Predictions of a model fitted to DFT for real and hypothetical materials:

[ML-r2SCAN+rVV10] Bi (0001) bonded to V-terminated SrVO3 (001) (cubic perovskite type) (remark: this method failed a lab check): work of separation = 0.51 J/m²
[ML-r²SCAN] lead nickel sulfide (Pb26NiS27) in No. 160, (11-20) surface: surface energy = 0.36 J/m2
[ML-r²SCAN] Mg9AlZn3Ni3 intermetallic in No. 139: bulk modulus = 63 GPa
[ML-r²SCAN] calcium indium gallium oxide (Ca2InGaO5) in No. 36: static dielectric constant = 14.0
[ML-r2SCAN+rVV10] iridium platinum antimonide (IrPtSb6) in No. 156: bulk modulus = 103 GPa
[ML-r2SCAN+rVV10] F-43m Li2AgSb(110) on Pm-3m Sc3InN(110) (remark: this method failed a lab check): work of separation = 1.71 J/m²
[an ML model of the study of adsorption in HSE06+D4 (starting from r2SCAN's structures)] Ti3SiN2 in No. 194, (10-10) surface: adsorption energy of F by HSE06+D4 = -1.91 eV
[ML-r2SCAN+rVV10] C10H24N2NiO6 in C2: formation energy = -0.44 eV/atom